1. GdGe26Si26P(10-14) surface in #160: ML-r2SCAN+rVV10 surface energy σ 1.45 J/m^2
2. Pb2PO4Cl in #14: ML-r2SCAN, without spin-orbit coupling, over all directions electron effective mass m* 0.73 m0
3. MnCs2Te2 in #72, point defect Va_{Cs}: ML-DD-RSH-CAM (remark: further charges may be stable) acceptor ionization energy (0/-) 0.88 eV
4. Ag4CuGa4NbMg6 in #194: ML-r²SCAN heat of formation -0.14 eV/atom
5. cubic BAs(110)/tetragonal AgAlSe2(101) junction: ML-r2SCAN+rVV10 with HSE06 band edges VBO (BAs relative to AgAlSe2) 0.89 eV
6. Nb2BaCsO6F in #71: ML-r²SCAN bulk modulus 68 GPa
7. Ge in Fm-3m, dilute Au solute: ML-r²SCAN solution energy relative to the elemental solute 0.71 eV
8. EuCs3Sb2S8 in #11: ML-r²SCAN electron effective mass m* 13.7 m0
9. orthorhombic Pd3S(110) contact on cubic Lu2O3(110): ML-r2SCAN+rVV10 with HSE06 band edges (remark: this method failed a lab check) electron Schottky barrier 2.91 eV
10. MgY6Si in #139: ML-r²SCAN heat of formation -0.19 eV/atom
11. Be(0001)/ZnWO4(010) stack: ML-r2SCAN+rVV10 with HSE06 band edges electron Schottky barrier 0.58 eV
12. melt-quenched amorphous Si0.59Al0.41O0.916N0.586: ML-r2SCAN+rVV10 (remark: a learned potential made the glass) Young's modulus 161 GPa